Machine-learning estimates, not calculations

At the surrogate r²SCAN+rVV10 level, antifluorite Rh2P(100)/AlB2-type ThNi2(10-10) shows a work of separation W_sep of 4.96 J m-2.
According to surrogate r²SCAN+rVV10, cubic LaP(100)/hexagonal CdSe(10-10) has a work of separation W_sep of 0.72 J m-2.
According to surrogate r²SCAN+rVV10, cubic LaSb(100)/hexagonal Ru(0001) has a work of separation W_sep of 2.5 J m-2.
According to surrogate r²SCAN+rVV10, cubic PtAl(110)/orthorhombic Ca3AsN(100) (remark: this method failed a lab check: work of separation) has a work of separation W_sep of 2.34 J m-2.
According to surrogate r²SCAN+rVV10, cubic CoAl2O4(111)/monoclinic NiPS3(001) has a work of separation W_sep of 0.65 J m-2.
At the surrogate r²SCAN+rVV10 level, monoclinic Ta2Te3(20-1)/orthorhombic Cr3C2(101) shows a work of separation W_sep of 0.96 J m-2.
At the surrogate r²SCAN+rVV10 level, Fm-3m La(100) on P42/mnm MgF2(100) (remark: this method failed a lab check: work of separation) shows a work of separation W_sep of 0.64 J m-2.
According to surrogate r²SCAN+rVV10, bcc K(110)/orthorhombic ZnGeN2(010) (remark: this method failed a lab check: work of separation) has a work of separation W_sep of 0.96 J m-2.
According to surrogate r²SCAN+rVV10, cubic CoGa(110)/monoclinic Ni3Sn4(20-1) has a work of separation W_sep of 2.42 J m-2.
At the surrogate r²SCAN+rVV10 level, Pmc21 InGaN2(100) [wurtzite (11-20)] on I-42d CuAlS2(101) shows a work of separation W_sep of 1.28 J m-2.
According to surrogate r²SCAN+rVV10, Pm-3m TiRe(100) on Pm-3m VTc(110) has a work of separation W_sep of 5.94 J m-2.
According to surrogate r²SCAN+rVV10, the Pb(001)–C-terminated W2C(110) (ζ-Fe2N structure) interface (remark: this method has passed no lab check, and failed one on pairs that react) has a work of separation W_sep of 1.41 J m-2.
At the surrogate r²SCAN+rVV10 level, tetragonal SrGa4(101)/cubic KTaO3(100) (remark: this method failed a lab check: work of separation) shows a work of separation W_sep of 0.6 J m-2.
According to surrogate r²SCAN+rVV10, I41/amd Sn(110) on F-43m GaAs(110) (remark: this method failed a lab check: work of separation) has a work of separation W_sep of 0.78 J m-2.
At the surrogate r²SCAN+rVV10 level, hexagonal PtSb(10-11)/cubic MgTe2(110) (remark: this method failed a lab check: work of separation) shows a work of separation W_sep of 1.15 J m-2.
According to surrogate r²SCAN+rVV10, Mn5Si3-type Y5Si3(10-10)/rhombohedral Ni3Se2(10-11) has a work of separation W_sep of 2.42 J m-2.
At the surrogate r²SCAN+rVV10 level, cubic LuMg(111)/orthorhombic Ca2Sn(100) (remark: this method failed a lab check: work of separation) shows a work of separation W_sep of 1.61 J m-2.
At the surrogate r²SCAN+rVV10 level, P42/mnm IrO2(100) on R-3m KPrTe2(10-14) (remark: this method failed a lab check: work of separation) shows a work of separation W_sep of 1.77 J m-2.
According to surrogate r²SCAN+rVV10, the Cu(111)–PbF2(110) (fluorite structure) interface (remark: this method failed a lab check: a work of adhesion's change between two substrates) has a work of separation W_sep of 0.51 J m-2.
At the surrogate r²SCAN+rVV10 level, orthorhombic Cu2SnTe3(010)/body-centered tetragonal In(101) shows a work of separation W_sep of 0.59 J m-2.
At the surrogate r²SCAN+rVV10 level, tetragonal FePt(100)/orthorhombic Co2Si(001) shows a work of separation W_sep of 5.2 J m-2.
At the surrogate r²SCAN+rVV10 level, monoclinic NdSe2(100)/cubic LiBr(100) shows a work of separation W_sep of 0.37 J m-2.
At the surrogate r²SCAN+rVV10 level, Pm-3m CoAl(110) on P2/c YTaO4(001) (remark: this method failed a lab check: work of separation) shows a work of separation W_sep of 1.02 J m-2.
According to surrogate r²SCAN+rVV10, orthorhombic YGe(001)/cubic ZnS(100) (remark: this method failed a lab check: work of separation) has a work of separation W_sep of 1.5 J m-2.
According to surrogate r²SCAN+rVV10, orthorhombic ZrPtGe(001)/orthorhombic RbO(011) (remark: this method failed a lab check: work of separation) has a work of separation W_sep of 0.6 J m-2.
According to surrogate r²SCAN+rVV10, Rh(001) on Al-ended Ti2AlN(0001) (211 MAX structure) (remark: this method has passed no lab check, and failed one on pairs that react) has a work of separation W_sep of 5.55 J m-2.
At the surrogate r²SCAN+rVV10 level, tetragonal Zr2Si(101)/rock-salt GdSb(100) shows a work of separation W_sep of 2.12 J m-2.
At the surrogate r²SCAN+rVV10 level, P21/m NbSe3(10-1) on Immm CsS(101) (remark: this method failed a lab check: work of separation) shows a work of separation W_sep of 0.25 J m-2.
At the surrogate r²SCAN+rVV10 level, Fm-3m Au(100) on Ibam V6Si5(010) shows a work of separation W_sep of 3.18 J m-2.
According to surrogate r²SCAN+rVV10, orthorhombic IrSi(011)/cubic PrN(100) (remark: this method failed a lab check: work of separation) has a work of separation W_sep of 2.22 J m-2.
At the surrogate r²SCAN+rVV10 level, MoSi2-type OsAl2(001)/perovskite YScO3(110) shows a work of separation W_sep of 1.61 J m-2.
According to surrogate r²SCAN+rVV10, Zn(0001) on CoSi2(111) (fluorite structure) (remark: this method has passed no lab check, and failed one on pairs that react) has a work of separation W_sep of 1.97 J m-2.